Approximate values from a learned model for materials that may not exist (not first-principles results)

With ML-r2SCAN+rVV10, we obtain for the Cu_Tl–Tl_Cu double antisite in orthorhombic CeCuS$_{3}$Tl [Cmcm, no. 63] (charge: 0) an energy to exchange two nearby atoms of 1.62 eV.
Calculations on the In_Ni–Ni_In double antisite in cubic ordered Ni$_{4}$Al$_{0.2}$In$_{2.8}$ [Fm$\bar{3}$m, no. 225] (charge: 0) with ML-r²SCAN yield an energy to exchange two nearby atoms of 1.18 eV.
With ML-r²SCAN, we obtain for the Au_Co–Co_Au double antisite in rhombohedral Au$_{7}$Co$_{8}$Cu [R3m, no. 160] (charge: 0) an energy to exchange two nearby atoms of -0.03 eV.
Calculations on the Te_Sn–Sn_Te double antisite in cubic SnTe [Fm$\bar{3}$m, no. 225] (charge: 0) with ML-r²SCAN yield an energy to exchange two nearby atoms of 1.81 eV.
Calculations on the Al_Ni–Ni_Al double antisite in orthorhombic Al$_{9}$Ca$_{2}$Ni$_{3}$ [Cmcm, no. 63] (charge: 0) with ML-r²SCAN yield an energy to exchange two nearby atoms of 1.38 eV.
With ML-r²SCAN, we obtain for the Sn_Co–Co_Sn double antisite in orthorhombic CoSn$_{4}$W [Pbam, no. 55] (charge: 0) an energy to exchange two nearby atoms of 2.32 eV.
With ML-r²SCAN, we obtain for the Pb_Pd–Pd_Pb double antisite in monoclinic Nd$_{2}$PbPd [P2$_{1}$/m, no. 11] (charge: 0) an energy to exchange two nearby atoms of 0.86 eV.
Calculations on the Ca_Ag–Ag_Ca double antisite in monoclinic AgCa$_{4}$O$_{5}$ [C2/m, no. 12] (charge: 0) with ML-r2SCAN+U yield an energy to exchange two nearby atoms of 0.53 eV.
With ML-r²SCAN, we obtain for the Cd_Ge–Ge_Cd double antisite in tetragonal CdGe$_{2}$Sm$_{2}$ [P4/mbm, no. 127] (charge: 0) an energy to exchange two nearby atoms of 1.54 eV.
With ML-r2SCAN+rVV10, we obtain for the Se_Sb–Sb_Se double antisite in trigonal Sb$_{2}$Se$_{3}$ [P$\bar{3}$1m, no. 162] (charge: 0) an energy to exchange two nearby atoms of 2.41 eV.
With ML-r²SCAN, we obtain for the Al_Ga–Ga_Al double antisite in monoclinic Al$_{5}$Ga$_{2}$ [C2/c, no. 15] (charge: 0) an energy to exchange two nearby atoms of 0.05 eV.
With ML-r²SCAN, we obtain for Rb and Zr on each other's sites in Rb2ZrS3 [Pm] (charge: 0) an energy to exchange two nearby atoms of 2.44 eV.
With ML-r²SCAN, we obtain for Ag and Cu on each other's sites in Y6Cu2Ag [P-62m] (charge: 0) an energy to exchange two nearby atoms of 0.25 eV.
Calculations on the Cu_P–P_Cu double antisite in trigonal Cu$_{2}$MgP$_{2}$ [P$\bar{3}$m1, no. 164] (charge: 0) with ML-r²SCAN yield an energy to exchange two nearby atoms of 1.31 eV.
Calculations on the Si_Ge–Ge_Si double antisite in hexagonal ordered Si$_{0.4}$Ge$_{0.6}$ [P6$_{3}$/mmc, no. 194] (charge: 0) with ML-r²SCAN yield an energy to exchange two nearby atoms of -0.05 eV.
Calculations on the Sc_Si–Si_Sc double antisite in orthorhombic Sc$_{2}$Si [Pnma, no. 62] (charge: 0) with ML-r²SCAN yield an energy to exchange two nearby atoms of 3.46 eV.
Calculations on the N_Al–Al_N double antisite in B1 AlN (charge: 0) with ML-r²SCAN yield an energy to exchange two nearby atoms of 13.35 eV.
With ML-r²SCAN, we obtain for Au and Ga on each other's sites in Au3Ga [Pm-3m] (charge: 0) an energy to exchange two nearby atoms of 0.17 eV.
With ML-r²SCAN, we obtain for the Si_Ni–Ni_Si double antisite in tetragonal NiSi$_{2}$ [I4/mmm, no. 139] (charge: 0) an energy to exchange two nearby atoms of 2.00 eV.
Calculations on the Ga_Ta–Ta_Ga double antisite in triclinic Ga$_{2}$O$_{3}$Ta [P$\bar{1}$, no. 2] (charge: 0) with ML-r²SCAN yield an energy to exchange two nearby atoms of 2.89 eV.
Calculations on the Ni_Sc–Sc_Ni double antisite in orthorhombic Ni$_{2}$O$_{3}$Sc [Immm, no. 71] (charge: 0) with ML-r2SCAN+U yield an energy to exchange two nearby atoms of 1.05 eV.
Calculations on the Hf_Ge–Ge_Hf double antisite in tetragonal Ge$_{3}$HfO$_{8}$ [I$\bar{4}$2m, no. 121] (charge: 0) with ML-r²SCAN yield an energy to exchange two nearby atoms of 0.62 eV.
Calculations on the La_Mo–Mo_La double antisite in orthorhombic La$_{3}$Mo$_{2}$O$_{12}$Sc [Pmn2$_{1}$, no. 31] (charge: 0) with ML-r²SCAN yield an energy to exchange two nearby atoms of 3.71 eV.
With ML-r²SCAN, we obtain for Mg and Zr on each other's sites in Zr6PdMg2 [P-62m] (charge: 0) an energy to exchange two nearby atoms of 0.50 eV.
With ML-r²SCAN, we obtain for the Ag_Nb–Nb_Ag double antisite in tetragonal Ag$_{7}$NbO$_{6}$ [I4, no. 79] (charge: 0) an energy to exchange two nearby atoms of 2.42 eV.
With ML-r²SCAN, we obtain for Ga and Zn on each other's sites in Zn4ScGaO7 [P63/mmc] (charge: 0) an energy to exchange two nearby atoms of -0.18 eV.
Calculations on the Ca_Ge–Ge_Ca double antisite in orthorhombic Ca$_{2}$Ga$_{3}$Ge [Pmm2, no. 25] (charge: 0) with ML-r²SCAN yield an energy to exchange two nearby atoms of 3.14 eV.
Calculations on Ge and Co on each other's sites in LiCoGe2 [Fm-3m] (charge: 0) with ML-r²SCAN yield an energy to exchange two nearby atoms of 1.53 eV.
With ML-r²SCAN, we obtain for the Ba_Pd–Pd_Ba double antisite in tetragonal AuBa$_{5}$Pd$_{2}$ [I4/mcm, no. 140] (charge: 0) an energy to exchange two nearby atoms of 2.24 eV.
Calculations on the Bi_Sm–Sm_Bi double antisite in hexagonal Bi$_{3}$Sm$_{5}$ [P6$_{3}$/mcm, no. 193] (charge: 0) with ML-r²SCAN yield an energy to exchange two nearby atoms of 3.78 eV.
Calculations on As and Sr on each other's sites in Ba2Sr3As4 [P21/c] (charge: 0) with ML-r2SCAN+rVV10 yield an energy to exchange two nearby atoms of 4.56 eV.
Calculations on the S_Ti–Ti_S double antisite in tetragonal PbS$_{2}$Ti [I$\bar{4}$2m, no. 121] (charge: 0) with ML-r²SCAN yield an energy to exchange two nearby atoms of 4.45 eV.